Estimates for ideal, clean interfaces

LaRh(010) on a Fe3O4(100) substrate / estimated r2SCAN+rVV10 / work per unit area to separate the interface into two free surfaces 2.12 J/m²
Ta(111) on a PdSb2(111) substrate / estimated r2SCAN+rVV10 / work per unit area to separate the interface into two free surfaces 4.36 J/m²
ThRh3(100) on a monoclinic BiVO4(010) substrate / estimated r2SCAN+rVV10 (remark: this method failed a lab check: work of separation) / work per unit area to separate the interface into two free surfaces 1.76 J/m²
P-6m2 LiPd(0001) on P41212 SiO2(101) / estimated r2SCAN+rVV10 (remark: this method failed a lab check: work of separation) / work per unit area to separate the interface into two free surfaces 2.98 J/m²
Au(111) on an YNi2(110) substrate / estimated r2SCAN+rVV10 / work per unit area to separate the interface into two free surfaces 3.28 J/m²
LaPb3(110) on a tetragonal BaTiO3(110) substrate / estimated r2SCAN+rVV10 (remark: this method failed a lab check: work of separation) / work per unit area to separate the interface into two free surfaces 1.28 J/m²
HoNiSb(110) on a Gd3NbO7(100) substrate / estimated r2SCAN+rVV10 / work per unit area to separate the interface into two free surfaces 1.62 J/m²
La2Pd2O5(110) on a Sr3P2O8(0001) substrate / estimated r2SCAN+rVV10 / work per unit area to separate the interface into two free surfaces 1.15 J/m²
Bi(0001) deposited on NaTaO3(001) / estimated r2SCAN+rVV10 (remark: this method failed a lab check: a work of adhesion's change between two substrates) / reversible work per unit area to separate the interface into two free surfaces 0.33 J/m²
Pm-3m TbZn(100) on F-43m BP(110) / estimated r2SCAN+rVV10 (remark: this method failed a lab check: work of separation) / work per unit area to separate the interface into two free surfaces 2.99 J/m²
Pm-3m NbRh3(100) on Pm-3m VRh3(100) / estimated r2SCAN+rVV10 / work per unit area to separate the interface into two free surfaces 6.4 J/m²
ScSe(100) on a CoSi(100) substrate / estimated r2SCAN+rVV10 / work per unit area to separate the interface into two free surfaces 1.92 J/m²
BaZnF4(010) on a Nd2O2Te(103) substrate / estimated r2SCAN+rVV10 / work per unit area to separate the interface into two free surfaces 0.74 J/m²
Mo(100) on a KZnF3(110) substrate / estimated r2SCAN+rVV10 (remark: this method failed a lab check: work of separation) / work per unit area to separate the interface into two free surfaces 1.57 J/m²
Pnnm CaCl2(010) on Fd-3m Ca2Nb2O7(110) / estimated r2SCAN+rVV10 / work per unit area to separate the interface into two free surfaces 0.41 J/m²
In(110) on a NaH(100) substrate / estimated r2SCAN+rVV10 (remark: this method failed a lab check: work of separation) / work per unit area to separate the interface into two free surfaces 0.42 J/m²
Cmcm YSi(010) on Fd-3m Ca2Ta2O7(100) / estimated r2SCAN+rVV10 (remark: this method failed a lab check: work of separation) / work per unit area to separate the interface into two free surfaces 1.15 J/m²
Ta(110) on a GaAs(110) substrate / estimated r2SCAN+rVV10 (remark: this method failed a lab check: work of separation) / work per unit area to separate the interface into two free surfaces 2.62 J/m²
P-6m2 WC(10-11) on Pm-3m YbPd(110) / estimated r2SCAN+rVV10 / work per unit area to separate the interface into two free surfaces 2.66 J/m²
Ta5B6(010) on an Al(111) substrate / estimated r2SCAN+rVV10 / work per unit area to separate the interface into two free surfaces 3.59 J/m²
tetragonal MoO2(101) on a CuAl2(110) substrate / estimated r2SCAN+rVV10 / work per unit area to separate the interface into two free surfaces 2.52 J/m²
Pt2B(0001) on an Al(100) substrate / estimated r2SCAN+rVV10 / work per unit area to separate the interface into two free surfaces 3.51 J/m²
Ti3Se4(10-10) on a ZrS3(001) substrate / estimated r2SCAN+rVV10 (remark: this method failed a lab check: work of separation) / work per unit area to separate the interface into two free surfaces 1.13 J/m²
Sn(110) on a SnO2(110) substrate / estimated r2SCAN+rVV10 (remark: this method failed a lab check: work of separation) / work per unit area to separate the interface into two free surfaces 1.27 J/m²